Machine-learning estimates, not calculations

Task: estimate the estimated HSE06 hybrid DFT result for vacancy-assisted diffusion of substitutional arsenic on oxygen sites in rutile TiO$_2$ (q=-1).
Answer: migration barrier 2.69 eV

Task: estimate the ML-r2SCAN meta-GGA result for chromium hopping between interstitial positions in diamond-cubic C (q=+2).
Answer: migration barrier 1.83 eV

Task: estimate the ML-predicted HSE06 hybrid DFT result for Ge migration by the interstitial mechanism in CdTe (F-43m) (zinc-blende, charge 0).
Answer: migration barrier 0.63 eV

Task: estimate the ML-estimated HSE06 hybrid DFT result for iodine hopping between interstitial positions in tetragonal ZrO$_2$ (q=-1).
Answer: migration barrier 1.06 eV

Q: What does estimated r2SCAN meta-GGA give for tungsten hopping between interstitial positions in zinc-blende ZnS (q=+1)?
A: The migration barrier is 0.89 eV.

Task: estimate the ML-r2SCAN meta-GGA result for zinc hopping between interstitial positions in bixbyite In$_2$O$_3$ (q=0).
Answer: migration barrier 0.71 eV

Q: What does ML-predicted r2SCAN meta-GGA give for gold hopping between interstitial positions in rhombohedral YOF (q=+2)?
A: The migration barrier is 1.35 eV.

Task: estimate the ML-predicted HSE06 hybrid DFT result for vacancy-assisted diffusion of substitutional beryllium on germanium sites in rutile GeO$_2$ (q=-6).
Answer: migration barrier 2.2 eV

Task: estimate the surrogate r2SCAN meta-GGA result for H migration by the interstitial mechanism in SiO2 (P3221) (α-quartz, charge -1).
Answer: migration barrier 0.83 eV

Q: What does surrogate r2SCAN meta-GGA give for arsenic hopping between interstitial positions in bulk 2H-WS$_2$ (q=+1)?
A: The migration barrier is 1.18 eV.

Q: What does ML-predicted HSE06 hybrid DFT give for Co migration by the vacancy mechanism in SiC (F-43m) (3C, on Si's site, paired with a vacancy of Si, charge +3)?
A: The migration barrier is 6.34 eV.

Task: estimate the ML-estimated r2SCAN meta-GGA result for Hf migration by the interstitial mechanism in Ge (Fd-3m) (diamond-cubic, charge 0).
Answer: migration barrier 1.76 eV

Task: estimate the estimated r2SCAN meta-GGA result for vacancy-assisted diffusion of substitutional carbon on oxygen sites in wurtzite ZnO (q=-2).
Answer: migration barrier 2.78 eV

Q: What does estimated r2SCAN meta-GGA give for Cd migration by the interstitial mechanism in Ga2O3 (C2/m) (β-phase, charge +2)?
A: The migration barrier is 0.58 eV.

Task: estimate the surrogate r2SCAN meta-GGA result for bromine hopping between interstitial positions in zinc-blende BAs (q=-1).
Answer: migration barrier 1.48 eV

Q: What does ML-HSE06 hybrid DFT give for palladium hopping between interstitial positions in zinc-blende AlAs (q=+1)?
A: The migration barrier is 0.38 eV.